Output of a DFT surrogate for real and hypothetical materials (not calculations):

orthorhombic La3SrO (Pmmm) by ML-r2SCAN+rVV10 => minimum plasma frequency 2.78 eV
tetragonal VMnSn (P4/nmm) by ML-r2SCAN => minimum plasma frequency 1.83 eV
Hf8Zr8NiPt7 (P-6m2) by ML-r2SCAN => minimum plasma frequency 1.78 eV
CaZr7 (P-6m2) by ML-r2SCAN => minimum plasma frequency 1.89 eV
orthorhombic Hf2SrMn (Cmcm) by ML-r2SCAN => minimum plasma frequency 1.15 eV
YPu2Sc5In4 (P4/mmm) by ML-r2SCAN => minimum plasma frequency 0.97 eV
trigonal Au4In3Sb3 (P3m1) by ML-r2SCAN => minimum plasma frequency 4.21 eV
trigonal Ti10OSb6 (P-31m) by ML-r2SCAN => minimum plasma frequency 1.67 eV
Sc19SnGe2C6 (Pnna) by ML-r2SCAN => minimum plasma frequency 1.01 eV
Ti3Ni2Ge4 (C2/m) by ML-r2SCAN => minimum plasma frequency 2.00 eV
hexagonal KFe3F9 (P6/mmm) by ML-r2SCAN+U => minimum plasma frequency 0.37 eV
hexagonal Sr3NiAg3Ge2 (P-62m) by ML-r2SCAN => minimum plasma frequency 2.37 eV
monoclinic Ca7MgAl3Cu3Ru (P21/m) by ML-r2SCAN => minimum plasma frequency 1.85 eV
Gd6Bi2Te3 (R-3m) by ML-r2SCAN => minimum plasma frequency 1.48 eV
orthorhombic NbRh2Pt (Amm2) by ML-r2SCAN => minimum plasma frequency 3.67 eV
tetragonal MoPt3Mg2 (P4/mmm) by ML-r2SCAN => minimum plasma frequency 5.03 eV